| Crystal | Symmetry | Theory | IP [eV] |
|---|---|---|---|
| GaScSiO₅ (010) surface | Pnma | ML-r2SCAN | 8.03 |
| Ag₂BaMnO₄ (001) surface | P2/c | ML-r²SCAN+U | 3.78 |